Surrogate-model predictions (not first-principles results)

| compound | symmetry | functional | remark | result |
|---|---|---|---|---|
| Si<sub>2</sub>AsP<sub>3</sub>OsW | P-1 | ML-r2SCAN meta-GGA | - | incompressibility 170 GPa |
| AlAsP (12.5% P)–Zn<sub>0.4375</sub>Mg<sub>0.5625</sub>S<sub>0.6875</sub>Te<sub>0.3125</sub> heterointerface, pseudomorphic on GaAs(001) | - | ML-HSE06+SOC | this method failed a lab check | band offset CBM(Zn<sub>0.4375</sub>Mg<sub>0.5625</sub>S<sub>0.6875</sub>Te<sub>0.3125</sub>) − CBM(AlAs<sub>0.875</sub>P<sub>0.125</sub>) 0.13 eV |